Provenance: each value below was estimated by a machine-learned model emulating the named method, and none was calculated or measured. Some random noise has been added.

For a system consisting of substitutional gold next to substitutional chlorine in germanium, the ML-predicted HSE06 pairing energy for neutral defects (energy released on pairing) is about 1.5 eV.
Note that the ML-predicted HSE06 binding energy (positive if they attract) (between neutral defects) for interstitial N next to interstitial Na in 2H-MoS2 (P63/mmc) is 1.5 eV.
We report the ML-predicted r²SCAN+rVV10 relaxed work of separation (impurity left on the energetically preferred surface) for Ni2Si(100) covered first with sulfur impurities at 6.8e14 cm⁻² and then with Ba(110) (remark: this method has passed no lab check, and failed one on pairs that react) as about 1.6 J m-2.
Our ML-predicted r2SCAN estimate of the segregation energy (minimum dopant energy over interface sites minus its energy within the semiconductor) for the NbSi2/Ge(110) interface with hydrogen at an interstitial site (remark: an idealized interface) is -1.8 eV.
The table lists the ML-predicted HSE06 binding energy (positive if they attract) (between neutral defects) for a Ge dopant on a Zn site complexed with a Br dopant on a Se site in ZnSe as 1.0 eV.
